# Surrogate-model predictions

Formula & Space group & Functional & Result \\
\hline
SnVTaO$_6$ & C2/c, no. 15 & ML-HSE06 & estimated band gap E$_g$ 2.38 eV \\
P-4m2 AlInAs2(100) [zincblende (110)] on Fm-3m MgO(100) & - & ML-r2SCAN+rVV10 with HSE06 band edges & ΔE$_v$ (film relative to the substrate) 2.75 eV \\